The following values are all machine-learning estimates of the named functional's results, rather than calculations or measurements. Some random noise has been added.

We report the surrogate HSE06 defect binding energy (pair and separate parts all uncharged, positive means bound) for a vacant O site paired with Sb substituting for Ti at nearest-neighbour distance in TiO2 (I41/amd) as about 0.5 eV.
Our surrogate HSE06 estimate of the pair binding energy for an interstitial Ti atom and Zn occupying one Ti site on neighbouring sites in TiO2 (P42/mnm) (remark: all defects neutral) is 4.7 eV.
With the surrogate HSE06 functional, the neutral binding energy (referenced to the two isolated neutral defects, positive if pairing is favoured) for the nearest-neighbour configuration of the W-on-Ti substitution and the Ti vacancy in anatase TiO2 works out to 2.5 eV.
The work of separation that surrogate r2SCAN assigns to the Na(110)/OsB2(110) (ruthenium diboride structure) junction incorporating 4.5 O atoms per square nanometre (remark: not checked against measurements) is 1.87 J/m2.
What does surrogate HSE06 give for the defect-defect binding energy of the F-on-Ge substitution adjacent to a single Co interstitial in SiGe, ordered as zinc blende (the real alloy is random) (remark: all defects neutral)? about 2.69 eV.
For an extra Fe atom between lattice sites at the ZrSi (FeB type)/Si(110) interface (remark: an idealized interface), the interfacial dopant segregation energy expected from surrogate r2SCAN is about -3.2 eV.
The pairwise binding energy obtained with surrogate HSE06 for a complex of Ga at a site normally held by Si and a single Ru interstitial at nearest-neighbour separation in SiGe (F-43m) (remark: all defects neutral) is 1.4 eV.
Modelling an interstitial Cu atom paired with the Li interstitial at nearest-neighbour distance in bixbyite Sc2O3 with surrogate HSE06, one finds that the binding energy (cost of moving the two defects far apart, all species neutral) is 0.49 eV.
The entry for the first-neighbour pair formed by Cl substituting for Si and an interstitial Cl atom in silicon records the surrogate HSE06 neutral-pair binding energy (positive when the pair is more stable than its separate neutral parts) as 2.90 eV.
Within the surrogate r2SCAN approximation, the dopant segregation energy (positive if the dopant prefers the semiconductor interior to every interface site) for a single P atom replacing Si at the interface between HfRh (relaxed from COD 1522742) and Si(111) (remark: an idealized interface) takes the value -1.0 eV.
With the surrogate r2SCAN functional, the solute segregation energy (energy with the dopant at its preferred interface site less that with it in the semiconductor) for Al at a site normally held by Si located at the Si(110)/NiGe (MnP type) boundary (remark: an idealized interface) works out to -1.5 eV.
Note on a pair of adjacent defects in SiGe, ordered as zinc blende (the real alloy is random) comprising La at a site normally held by Si and interstitial Nb: neutral binding energy (referenced to the two isolated neutral defects, positive if pairing is favoured) with surrogate HSE06 is 2.26 eV.
